Rough figures, taken from calculations and perturbed at random

crystal, space group, case, theory, remark, result
o-HfO2, "Pca2_1, No. 29", complex of Sr substituting for Hf and Ta substituting for Hf, approximate HSE06 hybrid DFT, the host may rearrange around Sr_Hf–Ta_Hf(+2); the host may rearrange around Sr_Hf–Ta_Hf(+1), (+/2+) thermodynamic transition level above the valence band edge 0.56 eV
4H-SiC, -, complex of a Si antisite on the C site and interstitial N, approximate HSE06 hybrid DFT, Si_C–N_i can rearrange into a lower defect, (−/+) thermodynamic transition level above the valence band edge 2.22 eV
ordered Hf0.5Zr0.5O2, "Pc, No. 7", "complex of Ta substituting for Hf and interstitial H, ordered alloy phase", approximate HSE06 hybrid DFT, some electrons of Ta_Hf–H_i(-6) may be the host's own; Ta_Hf–H_i(-6) may not be converged; the host may rearrange around Ta_Hf–H_i(-6); Ta_Hf(-5) may not be converged, binding energy E_b for Ta_Hf⁵⁻ + H_i⁻ -> (Ta_Hf-H_i)⁶⁻ (> 0 is attractive) 0.31 eV
2H-AlN, -, complex of Ge substituting for Al and Li substituting for Al, approximate HSE06 hybrid DFT, -, binding energy E_b for Ge_Al⁺ + Li_Al⁻ -> (Ge_Al-Li_Al)⁰ (> 0 is attractive) 0.98 eV